Predictions of a model fitted to DFT for known or invented materials

We ran ML-r2SCAN+rVV10 on tetragonal Pd5Te3 (space group P4/m) and found that its predicted bandgap energy is 0.00 eV.
When hexagonal SrSnGe3O9 (space group P-6c2) is calculated with ML-r2SCAN, the predicted bandgap energy is 3.66 eV.
We ran ML-r2SCAN on CaNiRhP2 (space group I-4m2) and found that its predicted bandgap energy is 0.00 eV.
We ran ML-r2SCAN+rVV10 on orthorhombic K2CuVS4 (space group Fddd) and found that its predicted bandgap energy is 1.35 eV.